Estimates, from a fitted model

For each compound: ML-estimated volume per atom V₀ [Å³ per atom]; ML-estimated melting point T_m [K]; ML-estimated highest zone-center phonon frequency [cm⁻¹]; ML-estimated bulk modulus B [GPa]
BaLi2TiO4 (Fm-3m, cubic) 13.06 1583 770 74
CuAu2F8 (P21/c, monoclinic) 13.90 597 630 24.5
LaAgO2 19.25 1956 570 94
BaTeSe3 31.1 976 220 26.2
AlTlBr4 34.6 501 370 10.9
Cd2Si2Sb3As 27.7 891 370 60
Rb8GaAu3O4 27.7 871 460 24.6
CrPd3 14.49 1633 220 167
Ba1.8Sr0.2SmInSe5 29.7 1466 240 43.5
Zn2Sb 22.0 672 180 52
In2TeSe2 33.0 1072 230 20.5
LaMgMnGe2N5 12.92 1586 810 132
Rb2Nd2V2NiO10 14.99 1614 900 76
Cs7NbGa3As5 36.2 939 320 18.5
Cs2MnO8S2 16.86 1023 1200 33.5
NbH13V6Se3F6 10.61 913 1800 45.1